Estimated by a model fitted to DFT

orthorhombic SrZrO<sub>3</sub>(010) on top of orthorhombic PdSe<sub>2</sub>(001) / ML-r2SCAN+rVV10 / work of separation 0.68 J/m²
tetragonal Fe<sub>2</sub>B(001) on top of rock-salt TbN(100) / ML-r2SCAN+rVV10 (remark: this method failed a lab check: work of separation) / work of separation 3.72 J/m²
fcc Au(110) on top of hexagonal Pt<sub>2</sub>Ge(10-11) / ML-r2SCAN+rVV10 / work of separation 2.46 J/m²
Mg(0001)/tetragonal zirconia-structured HfO<sub>2</sub>(001) / ML-r2SCAN+rVV10 (remark: this method failed a lab check: a work of adhesion's change between two substrates) / work of separation 0.88 J/m²
hexagonal Mo<sub>2</sub>GaC(10-10) on top of zircon-type ZrSiO<sub>4</sub>(100) / ML-r2SCAN+rVV10 (remark: this method failed a lab check: work of separation) / work of separation 0.57 J/m²
bcc Mo(110) on top of orthorhombic Ag<sub>3</sub>Sn(100) / ML-r2SCAN+rVV10 / work of separation 3.21 J/m²
Cr(110)/BaF<sub>2</sub>(110) / ML-r2SCAN+rVV10 (remark: this method failed a lab check: a work of adhesion's change between two substrates) / work of separation 0.63 J/m²
bcc W(110) on top of B2 HoRh(110) / ML-r2SCAN+rVV10 / work of separation 3.72 J/m²
P-3m1 BaMg2Bi2(10-11) on Fddd RuGa2(111) / ML-r2SCAN+rVV10 / work of separation 1.32 J/m²
monoclinic TaS<sub>3</sub>(10-1) on top of SiO<sub>2</sub>(110) (I-42d) / ML-r2SCAN+rVV10 (remark: this method failed a lab check: work of separation) / work of separation 0.47 J/m²
orthorhombic CaAg(001) on top of rhombohedral B<sub>13</sub>C<sub>2</sub>(0001) / ML-r2SCAN+rVV10 / work of separation 2.64 J/m²
orthorhombic PtSi(100) on top of tetragonal LaOF(001) / ML-r2SCAN+rVV10 (remark: this method failed a lab check: work of separation) / work of separation 1.01 J/m²
MAX-phase Ti<sub>2</sub>AlN(10-10) on top of cubic MgPd(100) / ML-r2SCAN+rVV10 / work of separation 2.24 J/m²
R32 Ni3S2(10-11) on Im-3m Ta(110) / ML-r2SCAN+rVV10 / work of separation 3.7 J/m²
P6/mmm La10Si8O3(10-10) on Pbcn AlTaO4(001) / ML-r2SCAN+rVV10 (remark: this method failed a lab check: work of separation) / work of separation 1.38 J/m²
cubic ZrRu(110) on top of double perovskite Ca<sub>3</sub>WO<sub>6</sub>(10-1) / ML-r2SCAN+rVV10 (remark: this method failed a lab check: work of separation) / work of separation 2.48 J/m²